Sr3Al3Ge2SbO14 (#150), Li_Sr / ML-r2SCAN with HSE06 band edges (remark: further charges may be stable) / transition level above valence band (0/-1) 1.79 eV
Ca4Al2Si2O11 (#5), Ti_Al / ML-hybrid DFT (HSE06) (remark: further charges may be stable) / transition level above valence band (0/-1) 5.59 eV